Machine-learning estimates, not calculations

Compound & Space group & Case & Method & Remark & Result \\
\hline
4H-SiC & P63mc & N on C's site next to interstitial Na & ML-HSE06 & shallow levels aren't counted & (+2/0) level measured from the valence band maximum 2.66 eV \\
wurtzite AlN & - & Fe on Al's site next to interstitial Li & surrogate HSE06 & shallow levels aren't counted & 0/-1 level, VBM-referenced 5.52 eV \\
monoclinic HfO2 & P21/c & beryllium substituting for hafnium paired with substitutional copper on the hafnium sublattice & estimated HSE06 & shallow levels aren't counted & transition level for -3/-4 relative to the VBM 2.62 eV \\
bixbyite Y2O3 & - & H interstitial as a nearest neighbour of a single Ag atom replacing Y & ML-HSE06 & shallow levels aren't counted & energy of the 0/-1 transition above the valence band top 1.48 eV \\
anatase TiO2 & - & F_O substitutional defect immediately neighbouring Fe at an interstitial site & estimated HSE06 & shallow levels aren't counted & energy of the +3/+2 transition above the valence band top 2.22 eV \\
zinc-blende GaP & F-43m & nearest-neighbour pair of Ti occupying one Ga site and one Te atom in place of a host P atom & surrogate HSE06 & shallow levels aren't counted & ε(+1/0) − E_V 1.35 eV \\
wurtzite BeO & P63mc & nearest-neighbor pair of a Ni_i interstitial and B substituting for Be & ML-HSE06 & shallow levels aren't counted & +2/+1 thermodynamic level (from VBM) 3.6 eV \\
α-Al2O3 & R-3c & Ca on Al's site next to Hf on Al's site & ML-HSE06 & shallow levels aren't counted & energy of the +2/+1 transition above the valence band top 0.31 eV \\
HfZrO4 & Pc & substitutional In on the Hf sublattice paired with the O vacancy, an ordered alloy & ML-HSE06 & shallow levels aren't counted & transition level above valence band (-1/-2) 5.18 eV \\
h-BN & P63/mmc & V_N vacancy next to an extra, interstitial Fe atom & surrogate HSE06 & shallow levels aren't counted & +1/0 level, VBM-referenced 2.85 eV \\
antiferrodistortive SrTiO3 & - & complex of K in place of one Sr atom and a Mn interstitial & surrogate HSE06 & shallow levels aren't counted & ε(0/-1) above the valence band maximum 2.75 eV \\
hafnon, HfSiO4 & - & Ti occupying one Hf site next to Ag at a site normally held by Si & ML-HSE06 & shallow levels aren't counted & -2/-3 level, VBM-referenced 2.81 eV \\
β-Ga2O3 & - & single Mo atom replacing Ga paired with the S-on-O substitution at nearest-neighbour distance & ML-predicted HSE06 & shallow levels aren't counted & transition level above valence band (+1/0) 3.06 eV \\
rhombohedral LaAlO3 & - & Sn on Al's site next to interstitial F & estimated HSE06 & shallow levels aren't counted & 0/-1 charge-state transition energy above the VBM 5.01 eV \\
cuprite Cu2O & - & B_Cu-S_O complex & ML-HSE06 & shallow levels aren't counted & +1/0 charge-state transition energy above the VBM 1.16 eV \\
diamond-cubic Ge & Fd-3m & Pd_Ge-Ti_Ge pair & estimated HSE06 & shallow levels aren't counted & transition level for +1/0 relative to the VBM 0 eV \\